Surrogate-model predictions

We ran surrogate HSE06 on Lu_Hf-Zr_Hf in hafnium oxide (space group Pca21) and found that its binding energy E_b (neutral pair from neutral constituents, positive = bound) is -0.01 eV. We ran estimated HSE06 on Ga_Al-Cl_i in alpha-alumina (space group R-3c) and found that its binding energy E_b ((Ga_Al–Cl_i) (q = 0) formed from Ga_Al (q = 0) + Cl_i (q = 0), positive = bound) is 0.21 eV.